Machine-learning estimates (not calculations).

| compound | space group | method | cohesive energy per atom [eV atom⁻¹] |
|---|---|---|---|
| TiCrAs2 | P-3m1 | ML-r2SCAN+rVV10 | 4.44 |
| Al3MnW2 | No. 166 | ML-DFT-r2SCAN | 5.14 |
| Pd5ZrSi | No. 123 | ML-DFT-r2SCAN | 5.21 |
| Ba6Na6In9Ir7O32 | C2/m | ML-DFT-r2SCAN | 4.82 |
| Nb3Si2N2 | No. 187 | ML-DFT-r2SCAN | 6.25 |
| HfGe3Br8 | No. 166 | ML-r2SCAN+rVV10 | 3.42 |
| Al2Mn9Sb | No. 123 | ML-DFT-r2SCAN | 3.38 |
| La3In2 | P4/mbm | ML-DFT-r2SCAN | 3.81 |
| AlInMg3N4 | No. 7 | ML-DFT-r2SCAN | 4.25 |
| VSiTe | P4/nmm | ML-r2SCAN+rVV10 | 4.47 |
| MoPt2Ge | No. 51 | ML-DFT-r2SCAN | 5.53 |
| LaPt2CuZn | I-4m2 | ML-DFT-r2SCAN | 4.88 |
| Cs2Re3S6 | I-42m | ML-r2SCAN+rVV10 | 4.95 |
| WSeO | No. 187 | ML-r2SCAN+rVV10 | 5.96 |
| Sn7NiZn2Ba4 | No. 141 | ML-DFT-r2SCAN | 3.27 |
| Re2SrSb2 | No. 11 | ML-DFT-r2SCAN | 4.73 |